To the reader: each result here is what a machine-learned model estimates the named functional would give, not a calculation or measurement. Some random noise has been added.

ML-estimated HSE06 puts the stepwise interstitial binding energy for the complex formed when an interstitial Mn atom joins the dopant-decorated vacancy TeV in Si (remark: all defects neutral) at about 2.8 eV.
The ML-estimated r²SCAN value of the solute segregation energy (energy with the dopant at its preferred interface site less that with it in the semiconductor) for one Bi atom in place of a host Si atom at the buried interface of La3In-covered SiGe(110) (remark: an idealized interface) is -1.9 eV.
Note that the ML-estimated r²SCAN dopant segregation energy for the Mo (bcc)/Si(110) interface with Mg on a host lattice site (remark: an idealized interface) is -2.84 eV.
The short answer is that the ML-estimated r²SCAN interface segregation energy (lowest-energy interface site minus semiconductor bulk site) for Li at an interstitial site located at the Si(110)/Nb (bcc) boundary (remark: an idealized interface) is -0.5 eV.
The ML-estimated r²SCAN data give the interface segregation energy (referenced to the dopant inside the semiconductor, negative if the best interface site attracts it) for the Sn_Si substitutional defect sitting between the CuAl (relaxed from COD 9017528) film and the Si(111) surface (remark: an idealized interface) as -0.3 eV.
ML-estimated HSE06 puts the complex binding energy for neutral pair from neutral constituents (positive if bound) for a substitutional Bi dopant complexed with Pd at an interstitial site in silicon-I at 0.5 eV.
The binding energy (positive if they attract) (between neutral defects) obtained with ML-estimated HSE06 for Te on O's site next to interstitial B in monoclinic ZrO2 (P21/c) is about -0.1 eV.
